Approximate values: calculated results with some random noise added.

Based on approximate HSE, the partitioning energy (bulk Si0.5Ge0.5 minus bulk Si) for antimony occupying Ge or Si lattice sites at the interface of Si0.5Ge0.5 on (110)-oriented silicon (2D concentration of 1.19×10¹⁴ atoms per cm²) (remark: the alloy is an ordered stand-in) is estimated at about -0.09 eV.
Our approximate r²SCAN estimate of the E_mig within the (0 0 1) plane for Sn migration by the vacancy mechanism in GaN (P63mc, wurtzite, on Ga's site, paired with a vacancy of Ga, charge -2) is 1.94 eV.
Approximate HSE | Y replacing Hf (YHf) in ferroelectric orthorhombic HfO2 | trap level Et − Ev (0/-) | about 0.59 eV
The approximate HSE06+SOC functional places the barrier height for electrons going from Al0.375Ga0.625As0.625P0.375 to AlAs0.5625P0.4375 for an Al0.375Ga0.625As0.625P0.375/AlP0.4375As0.5625 heterostructure, (001) orientation, at the in-plane lattice constant of GaAs at -0.42 eV.
The approximate r2SCAN+rVV10 with HSE06 band edges functional places the barrier height for holes going from Mo0.5W0.5Se2 to PtSTe for the 2D heterostructure PtSTe/W0.5Mo0.5Se2 (remark: this method failed a lab check: barrier for holes) at about 0.32 eV.
The approximate r2SCAN+rVV10 with HSE06 band edges prediction for the barrier height for electrons going from GaP to Bi2Te3 of the rhombohedral Bi2Te3(0001)/cubic GaP(111)B heterointerface is -2.83 eV.
For the metastable trap depth Ec − Et (+/0) for the H-Hf pair (H_i–Hf_Zr) in m-O2Zr, the approximate HSE value is -0.31 eV.
The approximate r²SCAN functional places the ΔE relative to the closest pair (lowest found, q = +1, d = 3.75 Å) for the vacancy-Ga pair (VO–GaZr) in monoclinic O2Zr (P2_1/c) at 0.78 eV.
In approximate HSE, the pairing energy (p-type limit, EF = Ev, > 0 is attractive) associated with the vacancy-C pair (VAs–CAs) in B3 AlAs is about 1.4 eV.
Note that the approximate HSE 3D migration barrier for interstitial H diffusion in BN (F-43m, zinc-blende, singly negative) is about 0.97 eV.
According to approximate r2SCAN with HSE06 band edges, the barrier height ΦBp for the interface between TiB and InP(001) (remark: this method failed its lab check) equals about 1.1 eV.
Note that the approximate HSE partitioning energy (bulk Si0.5Ge0.5 minus bulk Si) for arsenic occupying Ge or Si lattice sites at the interface of Si0.5Ge0.5 on (001)-oriented silicon (2D concentration of 1.69×10¹⁴ atoms per cm²) (remark: the alloy is an ordered stand-in) is about 0.04 eV.
The short answer is that the approximate r2SCAN (VASP, unrelaxed, k points: 2, spin orbit: False) bulk-to-site segregation energy for sample 1 of the contact of amorphous Pt0.50Si0.50 on silicon with Si replaced by Sb at plane 2, site 1 (4 Si neighbours) is -0.66 eV.
The value we adopt for the approximate HSE pairing energy (Fermi level at the host's own trapped hole's level, > 0 is attractive) of the Ca-Al pair (CaHf–AlHf) in m-HfO2 (remark: the host may rearrange around Al_Hf–Ca_Hf(0); the host may rearrange around Al_Hf(+1); the host may rearrange around Ca_Hf(0)) is about 0.72 eV.
